Surrogate-model predictions

{"compound": "cubic GaSb", "system": "B(Ga)-Zr(Ga) associate", "method": "estimated HSE06", "binding energy (positive if they attract) (B_Ga(0) + Zr_Ga(+1) → B_Ga–Zr_Ga(+1)) [eV]": 0.05}